Estimates for ideal, clean interfaces

compound, theory, remark, work of separation [J m⁻²]
hexagonal palladium silicide (0001)/silicon carbide (111)B (F-43m), ML-r2SCAN+rVV10, this method failed a lab check: work of separation, 3.7
CuAu(101)/titanium monosilicide (001) interface, ML-r2SCAN+rVV10, "this method has passed no lab check, and failed one on pairs that react", 2.79
C15 ScNi2(100)/fcc copper(111), ML-r2SCAN+rVV10, -, 3.49
Au(001) on OsB2(110) (ruthenium diboride structure), ML-r2SCAN+rVV10, "this method has passed no lab check, and failed one on pairs that react", 2.78
P-6m2 MoP(10-10) on P-3m1 CaMg2As2(0001), ML-r2SCAN+rVV10, this method failed a lab check: work of separation, 1.14
orthorhombic titanium monosilicide (110)/cubic cesium chloride (110), ML-r2SCAN+rVV10, this method failed a lab check: work of separation, 0.64
hexagonal AuSn(0001)/rhombohedral zirconium dichloride (0001), ML-r2SCAN+rVV10, this method failed a lab check: work of separation, 0.18
fcc platinum(111)/rock-salt sodium iodide (100), ML-r2SCAN+rVV10, this method failed a lab check: work of separation, 0.76
tetragonal InGaAs2(100) [zincblende (110)]/tetragonal barium calcium tungstate (112), ML-r2SCAN+rVV10, -, 0.93
cubic calcium(100)/C15 MgCu2(100), ML-r2SCAN+rVV10, -, 1.91
cubic dysprosium dihydride (111)/tetragonal Ta2Ni(110), ML-r2SCAN+rVV10, -, 2.96
AuCu3-type TmIn3(100)/cubic TiIr3(111), ML-r2SCAN+rVV10, -, 3.45
rhombohedral Bi2Te2Se(0001)/hexagonal BaAgP(0001), ML-r2SCAN+rVV10, -, 0.7
monoclinic Ta2Te3(20-1)/rhombohedral calcium cyanamide (01-12), ML-r2SCAN+rVV10, this method failed a lab check: work of separation, 0.31
P4/mmm CuAu(001) on Fd-3m LaNi2(100), ML-r2SCAN+rVV10, -, 3.3
tetragonal Ta2Se(001)/hexagonal SrAgP(10-10), ML-r2SCAN+rVV10, this method failed a lab check: work of separation, 0.46
WC-type zirconium monotelluride (10-10)/orthorhombic Sr2In2O5(100), ML-r2SCAN+rVV10, this method failed a lab check: work of separation, 0.88
hexagonal zirconium diboride (10-11)/cubic Sc3InN(100), ML-r2SCAN+rVV10, -, 2.93
CaFe2O4-type strontium indate (101)/trigonal magnesium bromide (0001), ML-r2SCAN+rVV10, -, 0.22
tetragonal barium tritelluride (100)/trigonal SrMg2As2(10-11), ML-r2SCAN+rVV10, -, 0.55
Fm-3m PaN(111) on Fm-3m LiCl(100), ML-r2SCAN+rVV10, this method failed a lab check: work of separation, 0.52
Pnma Cr3C2(100) on R3m MoS2(0001), ML-r2SCAN+rVV10, this method failed a lab check: work of separation, 1.76
orthorhombic iridium monosilicide (010)/tetragonal AlInP2(100) [zincblende (110)], ML-r2SCAN+rVV10, this method failed a lab check: work of separation, 2.08
hexagonal Zr5Al3C(0001)/cubic iron(100), ML-r2SCAN+rVV10, -, 3.86
Fm-3m Co(100) on P-3m1 Co2AlSi2(01-11), ML-r2SCAN+rVV10, -, 3.57
Fm-3m Ag(100) on I4/mcm Co2B(110), ML-r2SCAN+rVV10, -, 2.86
Fd-3m YRh2(100) on P63/mmc Re(0001), ML-r2SCAN+rVV10, -, 3.89
cubic strontium titanate (110)/orthorhombic lead(II) oxide (100), ML-r2SCAN+rVV10, -, 0.42
hexagonal boron nitride (0001)/orthorhombic dicalcium silicide (100), ML-r2SCAN+rVV10, -, 0.33
Fdd2 Au2O3(100) on R-3m YOF(0001), ML-r2SCAN+rVV10, -, 0.46
tetragonal trinickel phosphide (110)/tetragonal V8N(100), ML-r2SCAN+rVV10, -, 4.59
hexagonal ruthenium(0001)/rock-salt terbium arsenide (100), ML-r2SCAN+rVV10, -, 2.82